Machine-learning estimates, not calculations

Crystal  Theory  Remark  Result
tetragonal WSi2(110) on zinc-blende BeTe(111)A  surrogate r2SCAN+rVV10  this method failed a lab check: work of separation  interface separation energy 1.46 J m-2
P4/mmm TiAl(101) on Pm-3n W(100)  surrogate r2SCAN+rVV10  -  interface separation energy 4.8 J m-2
B1 KI(110) on rhombohedral Ga7Te10(01-12)  surrogate r2SCAN+rVV10  -  interface separation energy 0.33 J m-2
β-Mo2N(101) on cubic Ca(100)  surrogate r2SCAN+rVV10  -  interface separation energy 2.64 J m-2
Fm-3m Cu(110) on P6222 TaGe2(10-11)  surrogate r2SCAN+rVV10  -  interface separation energy 2.93 J m-2
B-terminated aluminium diboride-type MgB2(0001) with a Ta(110) overlayer  surrogate r2SCAN+rVV10  this method has passed no lab check, and failed one on pairs that react  work of interfacial separation per unit area 7.63 J m-2
tetragonal Pt3Ge(101) on orthorhombic AlInN2(010) [wurtzite (10-10)]  surrogate r2SCAN+rVV10  this method failed a lab check: work of separation  interface separation energy 2.48 J m-2
bcc K(110) on tetragonal Ba2HfS4(110)  surrogate r2SCAN+rVV10  this method failed a lab check: work of separation  interface separation energy 0.61 J m-2
rhombohedral HgIn(01-12) on orthorhombic PtGe2(010)  surrogate r2SCAN+rVV10  -  interface separation energy 1.53 J m-2
trigonal Se(10-10) on rhombohedral B(10-11)  surrogate r2SCAN+rVV10  -  interface separation energy 2.85 J m-2
orthorhombic BaPdS2(010) on orthorhombic GeS(100)  surrogate r2SCAN+rVV10  -  interface separation energy 0.46 J m-2
hexagonal NiSb(10-11) on rock-salt InTe(100)  surrogate r2SCAN+rVV10  -  interface separation energy 1.49 J m-2
cubic AcH2(111) on tetragonal Ti2N(110)  surrogate r2SCAN+rVV10  -  interface separation energy 2.02 J m-2
cubic YP(100) on cubic ZrRh3(100)  surrogate r2SCAN+rVV10  -  interface separation energy 3.99 J m-2
P31c Si3N4(10-10) on P21/c LaTaO4(100)  surrogate r2SCAN+rVV10  -  interface separation energy 2.2 J m-2
hexagonal InN(11-20) on cubic TiNiSn(100)  surrogate r2SCAN+rVV10  -  interface separation energy 3.03 J m-2
cubic TaIr3(100) on tetragonal CuAu(101)  surrogate r2SCAN+rVV10  -  interface separation energy 3.99 J m-2
NaCl-type ThGe(100) on cubic ZrO2(111)  surrogate r2SCAN+rVV10  this method failed a lab check: work of separation  interface separation energy 1.12 J m-2
orthorhombic YSi(111) on cubic CaF2(110)  surrogate r2SCAN+rVV10  this method failed a lab check: work of separation  interface separation energy 0.79 J m-2
orthorhombic Ag5SbS4(110) on β-ThCl4(100)  surrogate r2SCAN+rVV10  -  interface separation energy 0.46 J m-2
I-42d AgAlSe2(110) on I-42d AgGaSe2(110)  surrogate r2SCAN+rVV10  -  interface separation energy 0.92 J m-2
hexagonal Hf2S(0001) on rhombohedral Ni3Se2(01-12)  surrogate r2SCAN+rVV10  -  interface separation energy 3.44 J m-2
hexagonal Zn(0001) on fcc Pd(110)  surrogate r2SCAN+rVV10  -  interface separation energy 3.94 J m-2
rhombohedral Sb(0001) on cubic Laves phase YNi2(111)  surrogate r2SCAN+rVV10  -  interface separation energy 1.91 J m-2
fcc Cu(100) on trigonal MgCl2(0001)  surrogate r2SCAN+rVV10  this method failed a lab check: work of separation  interface separation energy 0.27 J m-2
rhombohedral Ni3S2(10-11) on orthorhombic TaVO5(100)  surrogate r2SCAN+rVV10  this method failed a lab check: work of separation  interface separation energy 0.4 J m-2
Rh(111) on Mo2C(101) (ζ-Fe2N structure)  surrogate r2SCAN+rVV10  this method has passed no lab check, and failed one on pairs that react  work of interfacial separation per unit area 4.53 J m-2
P213 RhSi(110) on P21/c La2SiO5(010)  surrogate r2SCAN+rVV10  this method failed a lab check: work of separation  interface separation energy 1.01 J m-2
tetragonal TiSb2(110) on monoclinic Ga2O3(100)  surrogate r2SCAN+rVV10  this method failed a lab check: work of separation  interface separation energy 0.43 J m-2
cubic Nb3Pt(111) on rhombohedral As(0001)  surrogate r2SCAN+rVV10  -  interface separation energy 3.25 J m-2
cubic Mo3Ga(110) on α-GaGeTe(0001)  surrogate r2SCAN+rVV10  this method failed a lab check: work of separation  interface separation energy 1.59 J m-2
tetragonal FePt(100) on C-type Dy2O3(110)  surrogate r2SCAN+rVV10  this method failed a lab check: work of separation  interface separation energy 2.13 J m-2